# Predictions of a model fitted to DFT for real and hypothetical materials

When a neutral Sc vacancy in Sc2Te2S in C2/m (Sc-rich) is calculated with ML-r2SCAN, the energy of formation is 5.46 eV.

We ran ML-r2SCAN on a neutral Te vacancy in Ti4OTe3 in P2/c (Te-rich) and found that its energy of formation is 3.04 eV.

We ran ML-r2SCAN+rVV10 on a neutral Sr vacancy in Sr6Te7 in P21/m (Sr-rich) and found that its energy of formation is 5.75 eV.

When a neutral Sb vacancy in titanium gallium antimonide Ti4GaSb in P4/mcc (Sb-rich) is calculated with ML-r2SCAN, the energy of formation is 3.22 eV.

When a neutral Zn vacancy in LiTl3Zn2Be2Hg2S10 in Cm (Zn-rich) is calculated with ML-r2SCAN, the energy of formation is 3.02 eV.

We ran ML-r2SCAN on a neutral Mn vacancy in VMnZn6 intermetallic in P4/mmm (Mn-rich) and found that its energy of formation is 0.93 eV.

When a neutral O vacancy in SrMgP2O7 (strontium magnesium diphosphate) in P21/c (O-rich) is calculated with ML-r2SCAN, the energy of formation is 4.67 eV.

When a neutral Ag vacancy in CaAg3Au intermetallic in I4mm (Ag-rich) is calculated with ML-r2SCAN, the energy of formation is 0.49 eV.

When a neutral O vacancy in Co2Rb4Si3O10 in C2/c (O-rich) is calculated with ML-r2SCAN+U, the energy of formation is 5.55 eV.

We ran ML-r2SCAN on a neutral Al vacancy in GaAl4 in I4/mmm (Al-rich) and found that its energy of formation is 0.39 eV.

We ran ML-r2SCAN on a neutral N vacancy in ScCe3N4 in R-3m (N-rich) and found that its energy of formation is 3.57 eV.

We ran ML-r2SCAN on a neutral Pd vacancy in Ba4GaSi7Pd8 in I4/mmm (Pd-rich) and found that its energy of formation is 1.52 eV.

When a neutral As vacancy in strontium arsenide SrAs2 in P21/c (As-rich) is calculated with ML-r2SCAN, the energy of formation is 1.24 eV.

We ran ML-r2SCAN on a neutral Au vacancy in TaAuGe in F-43m (Au-rich) and found that its energy of formation is 1.10 eV.

When a neutral O vacancy in copper vanadium oxide Cu3V4O12 in Cm (O-rich) is calculated with ML-r2SCAN, the energy of formation is 2.19 eV.

We ran ML-r2SCAN on a neutral La vacancy in monoclinic Pt2LaGe2 in P21/c (La-rich) and found that its energy of formation is 4.77 eV.

When a neutral Ag vacancy in silver gold selenide Ag3AuSe4 in Pmn21 (Ag-rich) is calculated with ML-r2SCAN, the energy of formation is 0.79 eV.

When a neutral S vacancy in Ba2La2TeS4 in P42/m (S-rich) is calculated with ML-r2SCAN, the energy of formation is 4.54 eV.

When a neutral O vacancy in Y2W3O12 (yttrium tungstate) in P-1 (O-rich) is calculated with ML-r2SCAN, the energy of formation is 5.01 eV.

We ran ML-r2SCAN on a neutral As vacancy in titanium aluminum arsenide Ti3AlAs2 in P63/mmc (As-rich) and found that its energy of formation is 3.59 eV.

When a neutral Se vacancy in bismuth indium selenide BiInSe in Pnma (Se-rich) is calculated with ML-r2SCAN, the energy of formation is 2.44 eV.

We ran ML-r2SCAN+rVV10 on a neutral K vacancy in NbK6As3Te in P213 (K-rich) and found that its energy of formation is 1.79 eV.

When a neutral Zr vacancy in zirconium manganese sulfide Zr6MnS2 in P-62m (Zr-rich) is calculated with ML-r2SCAN, the energy of formation is 2.12 eV.

When a neutral O vacancy in Rb6SbO5Cl in P-3 (O-rich) is calculated with ML-r2SCAN, the energy of formation is 2.77 eV.